# Output of a DFT surrogate

At the ML-r2SCAN meta-GGA level, MgZr5Al3 (P63/mcm) shows a single-crystal elastic constant C44 of 58.8 GPa.